Machine-learning estimates, not calculations

- half-Heusler NbFeSb(110)/spinel ZnCr₂O₄(110) junction: ML-r²SCAN+rVV10 work of separation 2.49 J/m²
- Ag(111) bonded to Sn-terminated 211 MAX-structured Ti₂SnC(0001): ML-r²SCAN+rVV10 (remark: this method has passed no lab check, and failed one on pairs that react) work of separation 1.77 J/m²